These calculated values have been blurred a little, so none is exact

Task: estimate the approximate DFT-HSE06 result for Ca on Ga's site next to interstitial Li in wurtzite GaN in P63mc.
Answer: binding energy (positive if they attract) (Fermi level at the valence band's top) 0.33 eV

Q: What does approximate DFT-HSE06 give for Si_Hf-N_O in monoclinic hafnium dioxide (remark: the host may rearrange around N_O(+3))?
A: The binding energy (positive if they attract) (N_O(+3) + Si_Hf(0) → N_O–Si_Hf(+3)) is 2.68 eV.

Q: What does approximate DFT-HSE06 give for Al on Hf's site next to Ga on Hf's site in HfZrO4 in Pc (an ordered alloy) (remark: some electrons of Al_Hf–Ga_Hf(-4) may be the host's own; Al_Hf–Ga_Hf(-4) may not be converged)?
A: The transition level above valence band (-2/-4) is 5.01 eV.

Q: What does approximate DFT-HSE06 give for V_Al-C_Al in α-aluminium oxide?
A: The transition level above valence band (+2/+1) is 1.4 eV.